Using TbFePO? Its ML-estimated electrical resistivity is 239 μΩ cm.
Y2Ga8Si has an ML-estimated electrical resistivity of 12 μΩ cm.
As discussed, the ML-estimated resistivity of LuGa is 26.3 μΩ cm.